Estimated by a model fitted to DFT

diamond cubic Si in No. 227, Cl interstitial next to the Cu interstitial by surrogate HSE06 -> E_bind (energy released on pairing) for p-type limit, EF = Ev -0.06 eV
2H-AlN, As at the N position next to B at the Al position by ML-predicted HSE06 -> E_bind (energy released on pairing) for As_N^{3+} + B_Al^{+} -> (As_N-B_Al)^{4+} 1.94 eV
wurtzite GaN, Hf at the Ga position next to the Be interstitial by estimated HSE06 -> E_bind (energy released on pairing) for n-type limit, EF = Ec -0.18 eV
wurtzite ZnO, Mo at the Zn position next to an O vacancy by ML-HSE06 (remark: shallow levels aren't counted) -> charge-state transition level (4+/3+) referenced to the VBM 0.52 eV
fluorite CaF2, Be interstitial next to the K interstitial by ML-estimated HSE06 -> E_bind (energy released on pairing) for neutral defects 0.28 eV
cubic Sc2O3 in Ia-3, Y on Sc's site next to interstitial H by ML-estimated HSE06 -> E_bind (energy released on pairing) for Y_Sc^{0} + H_i^{+} -> (Y_Sc-H_i)^{+} 0.05 eV
diamond-cubic C, diffusion of the Ru_C-V_C complex, q=-2 by ML-HSE06 -> migration barrier 7.92 eV
alpha-Al2O3, Be at the Al position next to Cl at the O position by ML-HSE06 -> E_bind (energy released on pairing) for Be_Al^{0} + Cl_O^{+} -> (Be_Al-Cl_O)^{+} 1.2 eV
ordered Hf0.5Zr0.5O2 in No. 7, Ba at the Zr position next to Sb at the Hf position, ordered mixed crystal by ML-HSE06 -> E_bind (energy released on pairing) for EF = Ev + Eg/2 0.61 eV
zinc-blende ZnS in No. 216, As at the Zn position next to the N interstitial by ML-predicted HSE06 (remark: shallow levels aren't counted) -> charge-state transition level (+/0) referenced to the VBM 0.73 eV
baddeleyite (ZrO2), Cr interstitial next to the Cr interstitial by ML-estimated HSE06 -> E_bind (energy released on pairing) for Cr_i^{+} + Cr_i^{+} -> (Cr_i-Cr_i)^{2+} 0.34 eV
rutile SnO2 in P42/mnm, B on Sn's site next to Mg on Sn's site by ML-HSE06 -> E_bind (energy released on pairing) for neutral defects 1.43 eV
4H-SiC in No. 186, Sn at the C position next to a native C interstitial by ML-HSE06 -> E_bind (energy released on pairing) for Sn_C^{0} + C_i^{0} -> (Sn_C-C_i)^{0} 0.85 eV
cubic In2O3, Hf at the In position next to Te at the O position by ML-HSE06 -> E_bind (energy released on pairing) for n-type limit, EF = Ec 0 eV
tetragonal SrTiO3, C at the Sr position next to Si at the Sr position by surrogate HSE06 -> E_bind (energy released on pairing) for neutral defects 0.96 eV
beta-Si3N4 in P63/m, Ba on Si's site next to interstitial Na by ML-HSE06 -> E_bind (energy released on pairing) for neutral defects 4.8 eV
wurtzite BeO, Ta at the Be position next to the Cl interstitial by surrogate HSE06 -> E_bind (energy released on pairing) for Ta_Be^{+} + Cl_i^{-} -> (Ta_Be-Cl_i)^{0} 2.36 eV
rhombohedral LaAlO3, C at the O position next to Si at the La position by ML-predicted HSE06 (remark: shallow levels aren't counted) -> charge-state transition level (5+/3+) referenced to the VBM 2.42 eV
monoclinic HfO2 in P21/c, P on Hf's site next to interstitial Be by ML-HSE06 (remark: shallow levels aren't counted) -> charge-state transition level (−/3−) referenced to the VBM 5.11 eV
rutile GeO2, Fe at the Ge position next to the Na interstitial by estimated HSE06 (remark: shallow levels aren't counted) -> charge-state transition level (+/0) referenced to the VBM 0.99 eV
InGaZnO4 in No. 10, B at the In position next to Sr at the Ga position, ordered mixed crystal by surrogate HSE06 (remark: shallow levels aren't counted) -> charge-state transition level (0/−) referenced to the VBM 1.1 eV
GaSb-I, Li at the Ga position next to Si at the Sb position by surrogate HSE06 -> E_bind (energy released on pairing) for Li_Ga^{2-} + Si_Sb^{-} + 2 h⁺ -> (Li_Ga-Si_Sb)^{-} -0.09 eV
zinc-blende ZnSe, diffusion of the Si_Zn-V_Zn complex, q=0 by ML-predicted r2SCAN -> migration barrier 1.9 eV
zinc-blende GaP in No. 216, Mg at the Ga position next to the F interstitial by ML-predicted HSE06 -> E_bind (energy released on pairing) for Mg_Ga^{-} + F_i^{-} -> (Mg_Ga-F_i)^{2-} -0.01 eV